Rough figures, taken from calculations and perturbed at random

Compound  Case  Method  Result
rutile GeO2  vacancy-assisted diffusion of substitutional lanthanum on germanium sites, q=-5  approximate r²SCAN  migration energy along [0 0 1] 2.69 eV
bixbyite Sc2O3  vacancy-assisted diffusion of substitutional chlorine on oxygen sites, q=+3  approximate r²SCAN  Em (3D) 2.13 eV